formula; space group; case; functional; remark; result
C2 F6 Te2; P-3m1; -; ML-r2SCAN+rVV10; -; shear modulus 6.7 GPa
Ba2 La1 Pd1; P4/nmm; -; ML-DFT (r2SCAN); -; bulk modulus 16.5 GPa
Er2 S5 Si1; C2/c; -; ML-hybrid DFT (HSE06); -; electronic permittivity 5.61
GeSiSe glass (atomic ratio Ge:Si:Se = 22:8:70); -; -; ML-DFT (r2SCAN); a learned potential made the glass; static dielectric constant 7.19
Au6 Cl4 Co3 Ir2(312) slab; Fm-3; -; ML-DFT (r2SCAN); -; adsorption energy of CO by r2SCAN -1.87 eV
Ag1 O1 S1 Y1; P-4m2; -; ML-DFT (r2SCAN); -; bulk modulus 92 GPa
Ca3 Li2 O8 Zr2; P321; vanadium replacing zirconium; ML-r2SCAN with HSE06 band edges; further charges may be stable; transition level above valence band (+1/0) 2.76 eV
Ba2 Hg20 Mg3 Se25(010) slab; Pna21; -; ML-DFT (r2SCAN); -; ionization energy 5.60 eV
Au5 Bi1 In1 Pd9 Sn18; R-3m; -; ML-DFT (r2SCAN); -; predicted band gap 0.00 eV
Hf–Mg–O glass (31.3 at.% Hf, 3.1 at.% Mg and 65.6 at.% O); -; -; ML-r2SCAN+rVV10; a learned potential made the glass; density 9.17 g/cm³
SmRh (110) (Pm-3m) contact on ScAlN2 (110) (Pmc21) [wurtzite (10-10)]; -; -; ML-r2SCAN+rVV10 with HSE06 band edges; "this method failed a lab check; 4f levels left out"; electron barrier 1.71 eV
GaBa/a-Al2O3 interface; -; -; ML-DFT (r2SCAN); a learned potential made the glass; unrelaxed work of separation 1.79 J/m²
Cu1 Ga1 Mg2 S4; I-42m; S_i migration, path: the easiest; ML-HSE06 on a learned potential's paths; -; migration barrier 0.62 eV
stack with a mixed oxide of tin (75%) and phosphorus (25%) between amorphous SiO2 and amorphous HfO2; -; -; ML-DFT (r2SCAN); "a learned potential made the glass; this method failed a lab check; the HfO2 is largely crystalline"; threshold shift -0.159 V
Si–Mg–Sr–O–N glass (33.2 at.% Si, 4.3 at.% Mg, 1.6 at.% Sr, 38.4 at.% O and 22.6 at.% N); -; -; an ML model of a learned potential; -; density 2.73 g/cm³
copper containing dissolved thallium at 900 kelvin; -; -; ML-DFT (r2SCAN); -; free energy of segregation to grain boundaries -0.72 eV
Fe3 Mo1 O6; I41/a; -; ML-r2SCAN+U; -; shear modulus 61 GPa
Au6 Cu2 Pd7 Te22(100) slab; Cmcm; -; ML-r2SCAN+rVV10; -; surface energy 0.41 J/m²
Al1 Sn16 Zn7(101) slab; Immm; -; ML-r2SCAN+rVV10; -; work function 4.29 eV
Ti2GaN (0001) (P63/mmc) contact on barium stannate (100) (Pm-3m); -; -; ML-r2SCAN+rVV10 with HSE06 band edges; this method failed a lab check; electron barrier -0.81 eV
Ti2Pd3/gallium nitride (0001) interface; -; -; ML-r2SCAN with HSE06 band edges; this method failed a lab check; electron barrier 0.58 eV
nickel(II) selenide(11-20) slab; R-3m; -; ML-r2SCAN+rVV10; -; surface energy 0.84 J/m²
La–Bi–Y–Si–O glass (12.8 at.% La, 11.6 at.% Bi, 7.7 at.% Y, 6.6 at.% Si and 61.3 at.% O); -; -; ML-r2SCAN+rVV10; a learned potential made the glass; Young's modulus 67 GPa
zirconium disulfide monolayer on a zirconium silicon selenide electrode; -; -; ML-r2SCAN+rVV10; -; unrelaxed work of separation 0.26 J/m²